compound & theory & remark & work of separation [J/m²] \\
\hline
Y$_{2}$BiO$_{2}$ (001) [I4/mmm]/MgAl$_{2}$O$_{4}$ (100) [Fd$\bar{3}$m] & ML-r2SCAN+rVV10 & this method failed a lab check & 2.85 \\
Ag$_{3}$Sn (021) [Pmmn]/BAs (110) [F$\bar{4}$3m] & ML-r2SCAN+rVV10 & this method failed a lab check & 1.14 \\